Machine-learning estimates, not calculations

Q: What does ML-estimated r²SCAN+rVV10 give for a NbAs(103) (I4₁md)/ZrN(100) (Fm3̄m) stack?
A: The work of separation W_sep is 1.78 J/m^2.

Task: estimate the ML-estimated r²SCAN+rVV10 result for a MgTa₂O₆(100) (P4₂/mnm)/GaN(110) (F4̄3m) stack.
Answer: work of separation W_sep 3.29 J/m^2

Q: What does ML-estimated r²SCAN+rVV10 give for a RbN₃(100) (I4/mcm)/AlNbO₄(001) (C2/m) stack?
A: The work of separation W_sep is 0.65 J/m^2.

Q: What does ML-estimated r²SCAN+rVV10 give for a Cu₃Ge(001) (Pmmn)/AgGaSe₂(110) (I4̄2d) stack (remark: this method failed a lab check: work of separation)?
A: The work of separation W_sep is 1.11 J/m^2.

Q: What does ML-estimated r²SCAN+rVV10 give for a SrSn(111) (Cmcm)/ScGe₂(021) (Cmcm) stack?
A: The work of separation W_sep is 1.45 J/m^2.

Q: What does ML-estimated r²SCAN+rVV10 give for Pbcn Mo2C(111) on P63mc GaN(10-10) (remark: this method failed a lab check: work of separation)?
A: The work of separation W_sep is 2.7 J/m^2.

Task: estimate the ML-estimated r²SCAN+rVV10 result for the Nb(110)/Nb-ended Nb₂AlC(0001) interface (remark: this method has passed no lab check, and failed one on pairs that react).
Answer: work of separation W_sep 5.11 J/m^2

Task: estimate the ML-estimated r²SCAN+rVV10 result for a Ti₃AlC₂(0001) (P6₃/mmc)/Zr₂Si(101) (I4/mcm) stack.
Answer: work of separation W_sep 3.4 J/m^2

Task: estimate the ML-estimated r²SCAN+rVV10 result for a ScRh₃(100) (Pm3̄m)/BiTi₈O₇(010) (Cmmm) stack.
Answer: work of separation W_sep 3.67 J/m^2

Task: estimate the ML-estimated r²SCAN+rVV10 result for a BaPd(010) (Cmcm)/BeO(101̄0) (P6₃mc) stack (remark: this method failed a lab check: work of separation).
Answer: work of separation W_sep 0.82 J/m^2

Q: What does ML-estimated r²SCAN+rVV10 give for a Cr₂AlC(101̄0) (P6₃/mmc)/PbSe(110) (Fm3̄m) stack (remark: this method failed a lab check: work of separation)?
A: The work of separation W_sep is 1.01 J/m^2.

Q: What does ML-estimated r²SCAN+rVV10 give for a CrO₂(101) (P4₂/mnm)/CaI₂(0001) (P3̄m1) stack (remark: this method failed a lab check: work of separation)?
A: The work of separation W_sep is 0.29 J/m^2.

Q: What does ML-estimated r²SCAN+rVV10 give for a Mo₃Si(111) (Pm3̄n)/TiSe₂(0001) (P3̄m1) stack?
A: The work of separation W_sep is 2.1 J/m^2.

Q: What does ML-estimated r²SCAN+rVV10 give for Pnma CoB(110) on Cmcm ZrSi2(021)?
A: The work of separation W_sep is 3.51 J/m^2.

Q: What does ML-estimated r²SCAN+rVV10 give for a SiC(111)B (F4̄3m)/TiS₂(0001) (P3̄m1) stack?
A: The work of separation W_sep is 1.05 J/m^2.

Task: estimate the ML-estimated r²SCAN+rVV10 result for a PbF₄(001) (I4/mmm)/FeAs₂(101) (Pnnm) stack.
Answer: work of separation W_sep 2.83 J/m^2